Estimated by a model fitted to DFT

C in Fd-3m, Ag migration by the interstitial mechanism, diamond-cubic, charge 0 | ML-r2SCAN | diffusion barrier: 1.87 eV